Estimated by a model fitted to DFT

When Zn on C's site next to interstitial Li in 4H-SiC is calculated with surrogate HSE06 (remark: shallow levels aren't counted), the charge transition level (0/-1) below the conduction band minimum is 1.87 eV.
When a vacant O site immediately neighbouring S at a site normally held by N in Si2N2O (Cmc21) is calculated with ML-estimated HSE06 (remark: shallow levels aren't counted), the -1/-2 charge-state transition energy above the VBM is 6.34 eV.
When a single Bi atom replacing C immediately neighbouring substitutional O on the C site in diamond is calculated with surrogate HSE06 (remark: shallow levels aren't counted), the 0/-1 charge-state transition energy above the VBM is 3.47 eV.
When In on Zr's site next to interstitial Cu in monoclinic ZrO2 (P21/c) is calculated with estimated HSE06, the binding energy (positive if they attract) (In_Zr(-1) + Cu_i(+2) → In_Zr–Cu_i(+1)) is 0.72 eV.
When C on Al's site next to interstitial C in wurtzite AlN (P63mc) is calculated with surrogate HSE06 (remark: shallow levels aren't counted), the +2/+1 ionization level above the VBM is 1.51 eV.
When an extra, interstitial oxygen atom beside tin at a lanthanum site in hexagonal La2O3 (P-3m1) is calculated with ML-HSE06 (remark: shallow levels aren't counted), the thermodynamic charge transition level (+3/+1) from the valence band is 0.78 eV.
When the +2 state of the interstitial Sr atom in SnO (tetragonal) is calculated with estimated r2SCAN, the migration barrier is 0.82 eV.
When the La_Hf-V_Hf complex in HfSiO4 (I41/amd) is calculated with ML-predicted HSE06 (remark: shallow levels aren't counted), the ε(+1/0) measured down from the conduction band edge is 6.51 eV.